Machine-learning estimates, not calculations

Compound & Space group & System & Method & Binding energy (positive if they attract) (Fermi level at the conduction band's bottom) [eV] \\
\hline
diamond cubic Si & Fd-3m, no. 227 & Na in an interstitial position adjacent to Cu in an interstitial position & ML-predicted HSE06 & 0.37 \\